Estimates for ideal, clean interfaces

With surrogate r2SCAN+rVV10, we obtain for cubic Cs2TeCl6(110) deposited on triclinic Mg2V2O7(010) a work of separation of 0.26 J/m². Calculations on P-3m1 Sc2C(01-11) on Pnma NiSi(011) with surrogate r2SCAN+rVV10 yield a work of separation of 3.03 J/m². With surrogate r2SCAN+rVV10, we obtain for Fm-3m Rh2P(110) on P4/mmm SrNb4O6(001) a work of separation of 1.5 J/m². With surrogate r2SCAN+rVV10, we obtain for Ga(010) on a ZrO2-terminated BaZrO3(001) substrate (remark: this method failed a lab check: a work of adhesion's change between two substrates) a work of separation of 0.8 J/m². With surrogate r2SCAN+rVV10, we obtain for TaN(11-20) [P-6m2] deposited on orthorhombic ZrO2(210) (remark: this method failed a lab check: work of separation) a work of separation of 2.33 J/m². With surrogate r2SCAN+rVV10, we obtain for Cmcm ZrSi2(021) on Pnma PtGe(101) a work of separation of 2.75 J/m². With surrogate r2SCAN+rVV10, we obtain for P6/mmm HfB2(10-11) on P42/mnm IrO2(110) a work of separation of 3.57 J/m². Calculations on InSe(0001) [P-6m2] deposited on trigonal CaZn2P2(0001) with surrogate r2SCAN+rVV10 yield a work of separation of 0.44 J/m².